A fitted model's guesses for known or invented materials (not simulated directly):

Compound & Functional & Remark & Modulus of elasticity in tension [GPa] \\
\hline
amorphous Ge$_{0.7}$Sc$_{0.2}$Zr$_{0.1}$O$_{0.99}$N$_{0.607}$ & ML-r2SCAN+rVV10 & a learned potential made the glass & 110 \\
amorphous Ca73Ge27 oxide & ML-r2SCAN+rVV10 & a learned potential made the glass & 71 \\
amorphous Si$_5$N$_{32}$H$_{63}$ (at.%, density 1.920 g/cm³) & ML-r2SCAN+rVV10 & a learned potential made the glass & 70 \\
amorphous (ZrO$_2$)$_{0.6}$(Ta$_2$O$_5$)$_{0.307}$(TiO$_2$)$_{0.067}$(Nb$_2$O$_5$)$_{0.027}$ & ML-r2SCAN+rVV10 & a learned potential made the glass & 111 \\
amorphous (HfO$_2$)$_{0.5}$(ZrO$_2$)$_{0.26}$(TiO$_2$)$_{0.24}$ & ML-r2SCAN+rVV10 & a learned potential made the glass & 141 \\
amorphous Fe$_{80}$Zn$_3$B$_{17}$ & ML-r2SCAN & a learned potential made the glass; the modulus is about 15% above a fully relaxed glass's & 163 \\
amorphous Hf53Al23Y24 oxynitride with 22% N & ML-r2SCAN+rVV10 & a learned potential made the glass & 143 \\
amorphous Ag$_8$Ge$_{13}$Te$_{79}$ & ML-r2SCAN+rVV10 & a learned potential made the glass & 23.8 \\
amorphous (BaO)$_{0.38}$(MgO)$_{0.34}$(SiO$_2$)$_{0.28}$ & ML-r2SCAN+rVV10 & a learned potential made the glass & 62 \\
amorphous W64Si36 oxide & ML-r2SCAN+rVV10 & a learned potential made the glass & 41.0 \\
amorphous Co$_{94}$B$_6$ & ML-r2SCAN & a learned potential made the glass; the modulus is about 15% above a fully relaxed glass's & 157 \\
amorphous (GeO$_2$)$_{0.44}$(Ta$_2$O$_5$)$_{0.164}$(SiO$_2$)$_{0.302}$(P$_2$O$_5$)$_{0.094}$ & ML-r2SCAN+rVV10 & a learned potential made the glass & 63 \\
amorphous Al$_{56}$Ca$_{23}$Zr$_{21}$ & ML-r2SCAN & a learned potential made the glass; the modulus is about 15% above a fully relaxed glass's & 67 \\
amorphous Si68Al32 oxynitride with 38% N & ML-r2SCAN+rVV10 & a learned potential made the glass & 153 \\
amorphous Sc$_{0.84}$Zr$_{0.16}$O$_{1.169}$N$_{0.274}$ & ML-r2SCAN+rVV10 & a learned potential made the glass & 145 \\
amorphous (ZnO)$_{0.423}$(SnO$_2$)$_{0.309}$(In$_2$O$_3$)$_{0.143}$(GeO$_2$)$_{0.126}$ & ML-r2SCAN+rVV10 & a learned potential made the glass & 105 \\